Approximate values: calculated results with some random noise added.

The Schottky barrier to the conduction band for NiSi2 on Si(111), with segregated Zn (remark: this method failed its lab check), according to approximate r2SCAN with HSE06 band edges, is 0.5 eV.
We consider a Nb<sub>3</sub>Pt/diamond(100) Schottky junction (remark: this method failed its lab check), for which the approximate r2SCAN with HSE06 band edges Schottky barrier to the conduction band is about 3.97 eV.
For a Hf<sub>3</sub>Si<sub>2</sub>/ZnTe(001) Schottky junction (remark: this method failed a lab check: a barrier's change between two contacts on one III–V crystal; this method failed a lab check: a barrier's change between two nitrides or other such compounds on Si or Ge), the approximate r2SCAN with HSE06 band edges Schottky barrier to the conduction band is 1.58 eV.
The table lists the approximate r2SCAN with HSE06 band edges Schottky barrier to the conduction band for an YAs/ZnSe(001) Schottky junction (remark: this method failed a lab check: a barrier's change between two contacts on one III–V crystal; this method failed a lab check: a barrier's change between two nitrides or other such compounds on Si or Ge) as about 0.46 eV.
Modelling the cubic Au(100)/orthorhombic Sr<sub>2</sub>In<sub>2</sub>O<sub>5</sub>(100) interface (remark: this method failed a lab check: a barrier's change between two metals on one substrate) with approximate r2SCAN+rVV10 with HSE06 band edges, one finds that the Schottky barrier to the conduction band is about 1.88 eV.
With approximate r2SCAN with HSE06 band edges, the Schottky barrier to the conduction band for a TiPt<sub>8</sub>/GaAs(110) Schottky junction (remark: this method failed its lab check) is 0.53 eV.
The approximate r2SCAN+rVV10 with HSE06 band edges prediction for the Schottky barrier to the conduction band of P6/mmm YB2(10-11) on Pn-3m Ag2O(110) (remark: this method failed a lab check: a barrier's change between two metals on one substrate) is about -0.11 eV.
For the Zn(0001)/TiO2-ended BaTiO<sub>3</sub>(001) interface, the Schottky barrier to the conduction band expected from approximate r2SCAN+rVV10 with HSE06 band edges is 0.0 eV.
The value we adopt for the approximate r2SCAN+rVV10 with HSE06 band edges Schottky barrier to the conduction band of P63/mmc Ti2InN(0001) on I-42d AgAlS2(110) (remark: this method failed a lab check: a barrier's change between two metals on one substrate) is 1.7 eV.
Entry for the Nb(110)/ZrO2-ended BaZrO<sub>3</sub>(001) interface: approximate r2SCAN+rVV10 with HSE06 band edges Schottky barrier to the conduction band = about 0.70 eV.
The entry for the Ir(111)/Bi<sub>2</sub>O<sub>3</sub>(−101) interface records the approximate r2SCAN+rVV10 with HSE06 band edges Schottky barrier to the conduction band as 2.32 eV.
With approximate r2SCAN with HSE06 band edges, the Schottky barrier to the conduction band for a Hf<sub>4</sub>CuSi<sub>4</sub>/c-BN(110) Schottky junction (remark: this method failed its lab check) is about 3.04 eV.
Entry for Sc5Sn3 on diamond(110) (remark: this method failed its lab check): approximate r2SCAN with HSE06 band edges Schottky barrier to the conduction band = about 4.16 eV.
Evaluating the Schottky barrier to the conduction band for LaSi on AlGaSb2(001) (remark: this method failed a lab check: a barrier's change between two contacts on one III–V crystal; this method failed a lab check: a barrier's change between two nitrides or other such compounds on Si or Ge) with approximate r2SCAN with HSE06 band edges gives 0.3 eV.
Density functional theory with approximate r2SCAN with hybrid band edges puts the conduction band discontinuity (ScTaO<sub>4</sub> relative to GaN) for ScTaO<sub>4</sub>/GaN (remark: a learned potential made the glass; this method failed a lab check: barrier for electrons) at 1.47 eV.
